Calculated results with some random noise added

Si, Bi–S complex (BiSi–SSi) / approximate DFT-HSE06 / pairing energy (Fermi level in the middle of the gap, energy released on pairing): 0.85 eV
monoclinic HfO2 (space group P2_1/c, #14), Mg–Sn complex (MgHf–SnHf) / approximate DFT-HSE06 / pairing energy ((Mg_Hf–Sn_Hf)^2- formed from Mg_Hf^2- + Sn_Hf^0, energy released on pairing): -0.17 eV
m-ZrO2, C–C complex (CO–CO) / approximate DFT-HSE06 (remark: a level of C_O–C_O may be missing) / pairing energy ((C_O–C_O)^4+ formed from C_O^+ + C_O^3+, energy released on pairing): 5.18 eV
Al1 N1, Be–S complex (BeAl–SN) / approximate DFT-HSE06 / pairing energy ((Be_Al–S_N)^+ formed from Be_Al^0 + S_N^+, energy released on pairing): 0.59 eV